{"formula": "BaMoO4", "sg": "Pmma", "xc": "ML-r2SCAN+SOC", "valence spin splitting [meV]": 0.00}
{"formula": "rhombohedral NaTaWO6", "sg": "R3", "xc": "ML-r2SCAN+SOC", "valence spin splitting [meV]": 3.13}
{"formula": "TlCu2I3", "sg": "Cmcm", "xc": "ML-r2SCAN+SOC", "valence spin splitting [meV]": 0.00}
{"formula": "Tl2PbO2F4", "sg": "Ama2", "xc": "ML-r2SCAN+SOC", "valence spin splitting [meV]": 1.31}
{"formula": "rhombohedral Na2LiScI6", "sg": "R3", "xc": "ML-r2SCAN+SOC", "valence spin splitting [meV]": 0.50}
{"formula": "LiBe2YS4", "sg": "P2/m", "xc": "ML-r2SCAN+SOC", "valence spin splitting [meV]": 0.00}
{"formula": "trigonal RbTiAl5Ni3O13", "sg": "P31c", "xc": "ML-r2SCAN+SOC", "valence spin splitting [meV]": 0.03}
{"formula": "monoclinic KSrAsS4", "sg": "P21/m", "xc": "ML-r2SCAN+SOC", "valence spin splitting [meV]": 0.00}
{"formula": "Ba5P3F", "sg": "P63/mcm", "xc": "ML-r2SCAN+SOC", "valence spin splitting [meV]": 0.00}
{"formula": "triclinic C6H14N4O6Mg", "sg": "P-1", "xc": "ML-r2SCAN+SOC", "valence spin splitting [meV]": 0.00}
{"formula": "tetragonal Ra3ZrS5", "sg": "I4/mcm", "xc": "ML-r2SCAN+SOC", "valence spin splitting [meV]": 0.00}
{"formula": "monoclinic Ag2CuPO4", "sg": "P21/c", "xc": "ML-r2SCAN+SOC", "valence spin splitting [meV]": 0.00}
{"formula": "C29H32N4O4", "sg": "I-4", "xc": "ML-r2SCAN+SOC", "valence spin splitting [meV]": 0.01}
{"formula": "monoclinic CaMg(CN2)2", "sg": "P21/c", "xc": "ML-r2SCAN+SOC", "valence spin splitting [meV]": 0.00}
{"formula": "NaNbO3", "sg": "R3m", "xc": "ML-r2SCAN+SOC", "valence spin splitting [meV]": 0.00}
{"formula": "KNa2Cd2F7", "sg": "I4/mmm", "xc": "ML-r2SCAN+SOC", "valence spin splitting [meV]": 0.00}
{"formula": "rhombohedral CaAuTiNbO6", "sg": "R3", "xc": "ML-r2SCAN+SOC", "valence spin splitting [meV]": 25.34}
{"formula": "rhombohedral FrBi(WO4)2", "sg": "R-3", "xc": "ML-r2SCAN+SOC", "valence spin splitting [meV]": 0.00}
{"formula": "tetragonal Sr2CoO2I2", "sg": "I4/mmm", "xc": "ML-r2SCAN+SOC", "valence spin splitting [meV]": 0.00}
{"formula": "monoclinic RbMg2GaF8", "sg": "Cm", "xc": "ML-r2SCAN+SOC", "valence spin splitting [meV]": 1.10}
{"formula": "triclinic C16H24CoKO10", "sg": "P-1", "xc": "ML-r2SCAN+SOC", "valence spin splitting [meV]": 0.00}
{"formula": "triclinic C14H28N12S10", "sg": "P-1", "xc": "ML-r2SCAN+SOC", "valence spin splitting [meV]": 0.00}
{"formula": "tetragonal CaPbBr4", "sg": "P4/mmm", "xc": "ML-r2SCAN+SOC", "valence spin splitting [meV]": 0.00}
{"formula": "tetragonal SrAgBiF6", "sg": "P42nm", "xc": "ML-r2SCAN+SOC", "valence spin splitting [meV]": 10.81}